| formula | method | remark | result |
|---|---|---|---|
| interface of Al₀.₁₂₅Ga₀.₈₇₅As₀.₄₃₇₅P₀.₅₆₂₅ with Cd₀.₀₆₂₅Zn₀.₉₃₇₅Se (substrate: In₀.₄₃₇₅Al₀.₅₆₂₅P(001)) | ML-HSE06 + spin-orbit coupling | this method failed a lab check | ΔEc (Zn₀.₉₃₇₅Cd₀.₀₆₂₅Se relative to Al₀.₁₂₅Ga₀.₈₇₅As₀.₄₃₇₅P₀.₅₆₂₅) -0.2 eV |
| interface of Ga₀.₅₆₂₅In₀.₄₃₇₅As with GaSb₀.₀₆₂₅As₀.₉₃₇₅ (substrate: InP(001)) | ML-HSE06 + spin-orbit coupling | this method failed a lab check | ΔEc (GaAs₀.₉₃₇₅Sb₀.₀₆₂₅ relative to In₀.₄₃₇₅Ga₀.₅₆₂₅As) 0.2 eV |
| interface of Cd₀.₉₃₇₅Zn₀.₀₆₂₅Se with Hg₀.₁₈₇₅Cd₀.₁₂₅Mg₀.₆₈₇₅Se (substrate: InP(110)) | ML-HSE06 + spin-orbit coupling | this method failed a lab check | ΔEc (Hg₀.₁₈₇₅Cd₀.₁₂₅Mg₀.₆₈₇₅Se relative to Zn₀.₀₆₂₅Cd₀.₉₃₇₅Se) 0.4 eV |
| interface of In₀.₃₇₅Al₀.₆₂₅As₀.₈₇₅P₀.₁₂₅ with GaP₀.₂₅As₀.₇₅ (substrate: GaAs(001)) | ML-HSE06 + spin-orbit coupling | this method failed a lab check | ΔEc (GaAs₀.₇₅P₀.₂₅ relative to In₀.₃₇₅Al₀.₆₂₅As₀.₈₇₅P₀.₁₂₅) -0.1 eV |
| Zn0.1875Cd0.8125Te/MgS0.375Te0.625 on CdTe(110) | ML-HSE06 + spin-orbit coupling | this method failed a lab check | ΔEc (MgS₀.₃₇₅Te₀.₆₂₅ relative to Zn₀.₁₈₇₅Cd₀.₈₁₂₅Te) 0.4 eV |
| interface of In₀.₁₂₅Al₀.₈₁₂₅Ga₀.₀₆₂₅As₀.₁₂₅P₀.₈₇₅ with Ga₀.₄₃₇₅Al₀.₅₆₂₅As (substrate: AlAs₀.₇₅P₀.₂₅(110)) | ML-HSE06 + spin-orbit coupling | this method failed a lab check | ΔEc (Al₀.₅₆₂₅Ga₀.₄₃₇₅As relative to In₀.₁₂₅Al₀.₈₁₂₅Ga₀.₀₆₂₅As₀.₁₂₅P₀.₈₇₅) 0.3 eV |
| interface of Ga₀.₁₂₅Al₀.₈₇₅Sb with GaP₀.₀₆₂₅As₀.₉₃₇₅ (substrate: GaAs(001)) | ML-HSE06 + spin-orbit coupling | this method failed a lab check | ΔEc (GaAs₀.₉₃₇₅P₀.₀₆₂₅ relative to Al₀.₈₇₅Ga₀.₁₂₅Sb) 0.1 eV |
| interface of In₀.₅Al₀.₄₃₇₅Ga₀.₀₆₂₅As with In₀.₃₁₂₅Al₀.₀₆₂₅Ga₀.₆₂₅As₀.₈₁₂₅P₀.₁₈₇₅ (substrate: InP(001)) | ML-HSE06 + spin-orbit coupling | this method failed a lab check | ΔEc (In₀.₃₁₂₅Al₀.₀₆₂₅Ga₀.₆₂₅As₀.₈₁₂₅P₀.₁₈₇₅ relative to In₀.₅Al₀.₄₃₇₅Ga₀.₀₆₂₅As) -0.2 eV |